compound; space group; theory; ΔH_f [eV per atom]
Ni4Bi12As3Se9O8; I4mm; ML-DFT-r2SCAN; -0.67
KCdZn2(BO3)2F; P-31c, trigonal; ML-DFT-r2SCAN; -2.19